Estimated by a model fitted to DFT

compound	system	method	binding energy (positive if they attract) (Al_Hf(-1) + v_Hf(-2) → Al_Hf–v_Hf(-3)) [eV]
baddeleyite-type hafnia	Al-for-Hf substitution next to a vacancy on the Hf sublattice	surrogate HSE06	0.76